| Compound | Symmetry | Theory | Electron polaron effective mass [mₑ] |
|---|---|---|---|
| Nd2MgS4O16 | #8 | ML-r2SCAN | 11 |
| AlIn7Sn2Sb4Se2 | #121 | ML-r²SCAN+rVV10 and r²SCAN | 0.04 |
| CaHgO2 | R-3m | ML-r2SCAN | 1.0 |
| PrTiGaPd2O9 | #12 | ML-r²SCAN+rVV10 and r²SCAN | 2.6 |